Surrogate-model predictions

[ML-estimated HSE06] HfO2 in Pca21, Mg on Hf's site next to interstitial Fe: binding energy ((Mg_Hf-Fe_i) (q = -4) formed from Mg_Hf (q = -2) + Fe_i (q = -2), positive if bound) = -0.16 eV